Predictions of a model fitted to DFT for real and hypothetical materials (not calculations):

Pm-3m Ti3AlN(110) on C2/c BiVO4(11-1) by ML-r2SCAN+rVV10 (remark: this method failed a lab check) → ideal work of separation 3.90 J m-2
body-centered cubic K(111) covered by monoclinic Pt₆Si₅(001) by ML-r2SCAN+rVV10 (remark: this method failed a lab check) → ideal work of separation 1.53 J m-2
tetragonal BaTiO₃(110) covered by cubic YPd₃(110) by ML-r2SCAN+rVV10 (remark: this method failed a lab check) → ideal work of separation 1.88 J m-2
tetragonal Ir₃Si(001) covered by hexagonal MgB₂(0001), fit 2 by ML-r2SCAN+rVV10 (remark: this method failed a lab check) → ideal work of separation 5.83 J m-2
orthorhombic Pb₃O₄(110) covered by orthorhombic Cr₃C₂(001) by ML-r2SCAN+rVV10 (remark: this method failed a lab check) → ideal work of separation 2.77 J m-2
body-centered cubic Ta(110) covered by tetragonal Hf₂Si(101) by ML-r2SCAN+rVV10 (remark: this method failed a lab check) → ideal work of separation 4.07 J m-2
cubic TaN(100) covered by tetragonal Cu₂S(101) by ML-r2SCAN+rVV10 (remark: this method failed a lab check) → ideal work of separation 1.44 J m-2
P21/m PbTi3O7(001) on Fm-3m BaTe(100) by ML-r2SCAN+rVV10 (remark: this method failed a lab check) → ideal work of separation 0.69 J m-2
rhombohedral KBrO₃(112̄0) covered by orthorhombic Bi₂S₃(100), fit 2 by ML-r2SCAN+rVV10 (remark: this method failed a lab check) → ideal work of separation 0.25 J m-2
cubic InAs(110) covered by tetragonal Mo₂N(001) by ML-r2SCAN+rVV10 (remark: this method failed a lab check) → ideal work of separation 1.78 J m-2
cubic Cs₂PtCl₆(100) covered by monoclinic As₂Te₃(201) by ML-r2SCAN+rVV10 (remark: this method failed a lab check) → ideal work of separation 0.14 J m-2
P4/nmm Ba2OTe(001) on P63/mmc Hf(10-10) by ML-r2SCAN+rVV10 (remark: this method failed a lab check) → ideal work of separation 1.16 J m-2
cementite-type Cr₃C(001) covered by hexagonal YGa₂(0001) by ML-r2SCAN+rVV10 (remark: this method failed a lab check) → ideal work of separation 4.15 J m-2
rhombohedral AgInO₂(011̄2) covered by face-centered cubic Pt(100) by ML-r2SCAN+rVV10 (remark: this method failed a lab check) → ideal work of separation 1.86 J m-2
tetragonal Pt₂Si(112) covered by Mn5Si3-type Ti₅Si₃(101̄0) by ML-r2SCAN+rVV10 (remark: this method failed a lab check) → ideal work of separation 4.26 J m-2
tetragonal TaO₂(100) covered by orthorhombic Au₂O₃(110) by ML-r2SCAN+rVV10 (remark: this method failed a lab check) → ideal work of separation 3.74 J m-2